Estimated by a model fitted to DFT

film of tetragonal TiAl3 (001) on hexagonal Ti5Si3 (10-10)
functional: estimated r²SCAN+rVV10
work of separation: 3.7 J/m2

P63/mcm Ti5Si3(10-11) on Pm-3m ErMg(110)
functional: estimated r²SCAN+rVV10
work of separation: 2.61 J/m2

film of hexagonal YGa2 (10-11) on tetragonal AgInS2 (110)
functional: estimated r²SCAN+rVV10
remark: this method failed a lab check: work of separation
work of separation: 1.48 J/m2

film of cubic FeRh (100) on cubic Mo3Ge (100)
functional: estimated r²SCAN+rVV10
work of separation: 4.6 J/m2

film of anti-ThCr2Si2-type La2BiO2 (101) on rhombohedral SmSI (0001)
functional: estimated r²SCAN+rVV10
remark: this method failed a lab check: work of separation
work of separation: 0.64 J/m2

film of monoclinic Ni3Sn4 (001) on cubic MgAg (111)
functional: estimated r²SCAN+rVV10
work of separation: 1.79 J/m2

film of cubic Ba3SnO (100) on monoclinic Y2MoO6 (100)
functional: estimated r²SCAN+rVV10
remark: this method failed a lab check: work of separation
work of separation: 1.75 J/m2

Pm-3m FeNi3(110) on F-43m CdSe(110)
functional: estimated r²SCAN+rVV10
remark: this method failed a lab check: work of separation
work of separation: 1.84 J/m2

P63/mmc C(0001) on Pna21 MgSiN2(100)
functional: estimated r²SCAN+rVV10
remark: this method failed a lab check: work of separation
work of separation: 0.45 J/m2

Pbcn V2C(110) on Pnma Ca2Ge(001)
functional: estimated r²SCAN+rVV10
remark: this method failed a lab check: work of separation
work of separation: 2.35 J/m2

P63/mcm Ti5Si3(0001) on Cmcm FeAl6(001)
functional: estimated r²SCAN+rVV10
work of separation: 3.34 J/m2

film of CaCu5-type ThIr5 (10-10) on rhombohedral InF3 (0001)
functional: estimated r²SCAN+rVV10
remark: this method failed a lab check: work of separation
work of separation: 2.21 J/m2

film of rock-salt PaAs (100) on β-BeO2H2 (001)
functional: estimated r²SCAN+rVV10
remark: this method failed a lab check: work of separation
work of separation: 0.72 J/m2

film of C15 LuIr2 (111) on rhombohedral MoS2 (0001)
functional: estimated r²SCAN+rVV10
remark: this method failed a lab check: work of separation
work of separation: 1.79 J/m2

interface between Ir (111) and Ti2N (101)
functional: estimated r²SCAN+rVV10
remark: this method has passed no lab check, and failed one on pairs that react
work of separation: 4.32 J/m2

P6/mmm LaZn5(10-10) on P-4m2 AlGaAs2(001) [zincblende (100)]
functional: estimated r²SCAN+rVV10
remark: this method failed a lab check: work of separation
work of separation: 2 J/m2

interface between Ba (110) and diamond-structured C (001)
functional: estimated r²SCAN+rVV10
remark: this method failed its lab check
work of separation: 2.09 J/m2

I4/mcm Nb5Si3(100) on Pm-3n Mo3Ga(100)
functional: estimated r²SCAN+rVV10
work of separation: 4.64 J/m2

film of trigonal Ni2In3 (01-11) on cubic C (111)
functional: estimated r²SCAN+rVV10
remark: this method failed a lab check: work of separation
work of separation: 2.82 J/m2

film of tetragonal Ta2Se (001) on hexagonal Ru (0001)
functional: estimated r²SCAN+rVV10
work of separation: 1.56 J/m2

film of MAX-phase V2GaC (0001) on tetragonal CuAlS2 (110)
functional: estimated r²SCAN+rVV10
remark: this method failed a lab check: work of separation
work of separation: 2.7 J/m2

film of fcc Pd (110) on hexagonal VB2 (10-12)
functional: estimated r²SCAN+rVV10
work of separation: 4.42 J/m2

interface between Cu3Au (111) and Ta2O5 (110)
functional: estimated r²SCAN+rVV10
remark: this method failed a lab check: a work of adhesion's change between two substrates
work of separation: 1 J/m2

Pm-3m HfIr3(100) on P63/mmc TaS2(0001)
functional: estimated r²SCAN+rVV10
work of separation: 2.8 J/m2

film of monoclinic HfO2 (10-1) on orthorhombic AlInN2 (110) [wurtzite (10-10)]
functional: estimated r²SCAN+rVV10
work of separation: 2.27 J/m2

film of β-W (111) on zircon-type GdVO4 (100)
functional: estimated r²SCAN+rVV10
remark: this method failed a lab check: work of separation
work of separation: 2.3 J/m2

film of cubic RhSi (100) on cubic ScSb (100)
functional: estimated r²SCAN+rVV10
work of separation: 1.62 J/m2

film of hexagonal Co (0001) on D022 NbGa3 (101)
functional: estimated r²SCAN+rVV10
work of separation: 3.38 J/m2

film of tetragonal Ta2Se (001) on tetragonal AgGaSe2 (110)
functional: estimated r²SCAN+rVV10
remark: this method failed a lab check: work of separation
work of separation: 0.35 J/m2

F-43m InAs(110) on I-42d CdSnP2(101)
functional: estimated r²SCAN+rVV10
work of separation: 0.93 J/m2

film of monoclinic HfS3 (001) on c-BN (110)
functional: estimated r²SCAN+rVV10
work of separation: 0.45 J/m2

film of rhombohedral Ni3Se2 (10-11) on hexagonal BaAg5 (0001)
functional: estimated r²SCAN+rVV10
work of separation: 1.38 J/m2